Learned estimates of DFT results for materials that may not exist

Task: estimate the ML-r2SCAN+rVV10 result for the B-ended W$_2$B(001) (CuAl2 structure)–Sb(0001) interface (remark: this method failed a lab check).
Answer: W$_{adh}$ (upper limit 2 × metal surface energy) 0.61 J m-2

Q: What does ML-r2SCAN+rVV10 give for the KBr(001) (rock salt structure)–Cd(0001) interface (remark: this method failed a lab check)?
A: The W$_{adh}$ (upper limit 2 × metal surface energy) is 0.279 J m-2.

Task: estimate the ML-r2SCAN+rVV10 result for the Mo$_2$B(101) (CuAl2 structure)–Cr(110) interface (remark: this method failed a lab check).
Answer: W$_{adh}$ (upper limit 2 × metal surface energy) 4.59 J m-2

Q: What does ML-r2SCAN+rVV10 give for La(111) on Ta-ended TaN(10−12) (tungsten carbide structure) (remark: this method failed a lab check)?
A: The W$_{adh}$ (upper limit 2 × metal surface energy) is 1.71 J m-2.

Q: What does ML-r2SCAN+rVV10 give for the Si-ended Mo$_3$Si(110) (A15 structure)–Ag(001) interface (remark: this method failed a lab check)?
A: The W$_{adh}$ (upper limit 2 × metal surface energy) is 2.24 J m-2.

Q: What does ML-r2SCAN+rVV10 give for Cr(110) on MoN(0001) (δ-MoN structure) (remark: this method failed a lab check)?
A: The W$_{adh}$ (upper limit 2 × metal surface energy) is 4.62 J m-2.

Q: What does ML-r2SCAN+rVV10 give for the Al$_2$O$_3$(01$\bar{1}$2) (corundum structure)–Rh(001) interface (remark: this method failed a lab check)?
A: The W$_{adh}$ (upper limit 2 × metal surface energy) is 1.75 J m-2.

Q: What does ML-r2SCAN+rVV10 give for the Sr-ended SrHfO$_3$(101) (orthorhombic perovskite structure)–Sc(0001) interface (remark: this method failed a lab check)?
A: The W$_{adh}$ (upper limit 2 × metal surface energy) is 1.60 J m-2.

Q: What does ML-r2SCAN+rVV10 give for CuPd(110) on Pt2Si(100) (ThH2 structure) (remark: this method failed a lab check)?
A: The W$_{adh}$ (upper limit 2 × metal surface energy) is 3.35 J m-2.

Q: What does ML-r2SCAN+rVV10 give for the V$_2$C(111) (ζ-Fe2N structure)–Mo(110) interface (remark: this method failed a lab check)?
A: The W$_{adh}$ (upper limit 2 × metal surface energy) is 4.50 J m-2.

Task: estimate the ML-r2SCAN+rVV10 result for the Si-ended La$_2$SiO$_5$(010) (X1 oxyorthosilicate structure)–Ir(001) interface (remark: this method failed a lab check).
Answer: W$_{adh}$ (upper limit 2 × metal surface energy) 1.25 J m-2

Q: What does ML-r2SCAN+rVV10 give for Ag(111) on La-ended La2SiO5(010) (X1 oxyorthosilicate structure) (remark: this method failed a lab check)?
A: The W$_{adh}$ (upper limit 2 × metal surface energy) is 0.69 J m-2.